A fitted model's guesses for possibly hypothetical materials:

BaCr4P12 in Im-3 by ML-r²SCAN => plasma energy ħω_p 1.52 eV
Au5Sn2Ge2 in C2/m by ML-r²SCAN => plasma energy ħω_p 5.02 eV
Zr3CoCa in C2/m by ML-r²SCAN => plasma energy ħω_p 2.02 eV
Hf3Zr7Ga3As3 in F-43m by ML-r²SCAN => plasma energy ħω_p 1.74 eV